Approximate values from a learned model for known or invented materials (not simulated directly)

| Formula | Symmetry | Functional | Remark | Result |
|---|---|---|---|---|
| Rh6IrPt | P4/mmm | ML-PBEsol + SOC | - | resistivity ρ at 300 K 8.8 μΩ cm |
| Ba (110)/Mg-terminated KMgF3 (001) stack | - | ML-r2SCAN+rVV10 | this method failed a lab check | work of separation 0.51 J m⁻² |
| a-S0.47As0.27Sb0.14Se0.12 | - | ML-r2SCAN with HSE06's shift | a learned potential made the glass; this method failed a lab check | estimated Tauc band gap 1.78 eV |
| La3GeS | Pnma | ML-r2SCAN meta-GGA | - | formation enthalpy -1.38 eV per atom |